Al3Zn3Co2Pd4 (R-3m, #166) by ML-DFT-r2SCAN => states at the Fermi level 0.291 per eV per atom
Ti3Rh4Cu (R-3m) by ML-DFT-r2SCAN => states at the Fermi level 0.709 per eV per atom
PdSi2Cu2 (F-43m, #216) by ML-DFT-r2SCAN => states at the Fermi level 0.337 per eV per atom
YCrCo2Bi2 (Pmn21, #31) by ML-DFT-r2SCAN => states at the Fermi level 0.546 per eV per atom
ScAu6In4 (I4/mmm, #139) by ML-DFT-r2SCAN => states at the Fermi level 0.340 per eV per atom
CaRh6NiAs3 (P-6m2, #187) by ML-DFT-r2SCAN => states at the Fermi level 0.502 per eV per atom
NiTcC2 (Pnma, #62) by ML-DFT-r2SCAN => states at the Fermi level 0.411 per eV per atom
Ca2Pt3Bi4 (Fmmm) by ML-DFT-r2SCAN => states at the Fermi level 0.389 per eV per atom
NbNi12Ag3 (P4/mmm, #123) by ML-DFT-r2SCAN => states at the Fermi level 0.81 per eV per atom
Y4AsGa2 (Cmcm, #63) by ML-DFT-r2SCAN => states at the Fermi level 0.548 per eV per atom
ScRh3B4 (P63/m) by ML-DFT-r2SCAN => states at the Fermi level 0.122 per eV per atom
ZnAgAl (P4/nmm) by ML-DFT-r2SCAN => states at the Fermi level 0.243 per eV per atom
Ba2Zr3P2Te4 (R-3m) by ML-r²SCAN+rVV10 => states at the Fermi level 0.322 per eV per atom
CrSc3Pd12 (Pmma) by ML-DFT-r2SCAN => states at the Fermi level 0.670 per eV per atom
LaMgAgAu (F-43m, #216) by ML-DFT-r2SCAN => states at the Fermi level 0.75 per eV per atom
Ti3Nb3Cu2 (Pmmm) by ML-DFT-r2SCAN => states at the Fermi level 0.94 per eV per atom
Ba8PdPtAu2 (P2/m, #10) by ML-DFT-r2SCAN => states at the Fermi level 0.545 per eV per atom
Sc8P3SeS4 (R-3m, #166) by ML-DFT-r2SCAN => states at the Fermi level 0.378 per eV per atom
BaPd2In2 (C2/m, #12) by ML-DFT-r2SCAN => states at the Fermi level 0.445 per eV per atom
LaCrAs2 (R-3m, #166) by ML-DFT-r2SCAN => states at the Fermi level 0.0692 per eV per atom
Ba2La2In5Cu6Au3 (Cc) by ML-DFT-r2SCAN => states at the Fermi level 0.517 per eV per atom
PtCu7Zn4 (P-1, #2) by ML-DFT-r2SCAN => states at the Fermi level 0.280 per eV per atom
Sc5P4S (Immm, #71) by ML-r²SCAN+rVV10 => states at the Fermi level 0.185 per eV per atom
La6Y2Al12Tc4Ge6Pt9 (Cmmm, #65) by ML-DFT-r2SCAN => states at the Fermi level 0.411 per eV per atom
Sn6NbNi5 (Cmmm) by ML-DFT-r2SCAN => states at the Fermi level 0.473 per eV per atom
terbium dodecaboride (Pm, #6) by ML-DFT-r2SCAN => states at the Fermi level 0.072 per eV per atom
La3YCu4 (P-1, #2) by ML-DFT-r2SCAN => states at the Fermi level 0.74 per eV per atom
La5Cu2Pd5 (C2/m, #12) by ML-DFT-r2SCAN => states at the Fermi level 0.630 per eV per atom
CuLa (Cmcm, #63) by ML-DFT-r2SCAN => states at the Fermi level 0.77 per eV per atom
La3Ag5Zn6 (Immm, #71) by ML-DFT-r2SCAN => states at the Fermi level 0.529 per eV per atom
Ta2CaPt (Amm2, #38) by ML-DFT-r2SCAN => states at the Fermi level 0.635 per eV per atom
SrCaPd4Sn2 (P-3m1) by ML-DFT-r2SCAN => states at the Fermi level 0.481 per eV per atom